Estimated by a model fitted to DFT

| Formula | Symmetry | Case | Theory | Result |
|---|---|---|---|---|
| m-hafnium oxide | - | As_Hf-Na_i associate | ML-predicted HSE | E_bind (As_Hf′ + Na_i^• -> (As_Hf–Na_i)^×, positive = bound) 0.66 eV |
| wurtzite gallium nitride | P6_3mc | O_N-Fe_i associate | ML-predicted HSE | E_bind (E_F at the VBM, positive = bound) -1.52 eV |